# A fitted model's guesses

We ran ML-DFT-r2SCAN on glassy 25.5Ta2O5–35.5TeO2–16.3Nb2O5–22.7WO3 (mol%) (remark: a learned potential made the glass) and found that its static dielectric constant is 20.0.

When glassy 25Al2O3–37.5SiO2–37.5GeO2 (mol%) is calculated with ML-DFT-r2SCAN (remark: a learned potential made the glass), the static dielectric constant is 6.08.

When glassy 64.9SnO2–27.7Ga2O3–7.4In2O3 (mol%) is calculated with ML-DFT-r2SCAN (remark: a learned potential made the glass), the static dielectric constant is 13.7.

When glassy 88.9TeO2–11.1Y2O3 (mol%) is calculated with ML-DFT-r2SCAN (remark: a learned potential made the glass), the static dielectric constant is 18.7.

When glassy 54.5TeO2–38.5SiO2–7Bi2O3 (mol%) is calculated with ML-DFT-r2SCAN (remark: a learned potential made the glass), the static dielectric constant is 13.9.

When glassy 40.3Na2O–27.7In2O3–26.9GeO2–5SnO2 (mol%) is calculated with ML-DFT-r2SCAN (remark: a learned potential made the glass), the static dielectric constant is 11.0.

When glassy 21.2Ga2O3–41.2ZnO–19.4HfO2–18.2SiO2 (mol%) is calculated with ML-DFT-r2SCAN (remark: a learned potential made the glass), the static dielectric constant is 11.8.

We ran ML-DFT-r2SCAN on amorphous Si58Al27O15 oxynitride with 20% N (remark: a learned potential made the glass) and found that its static dielectric constant is 5.81.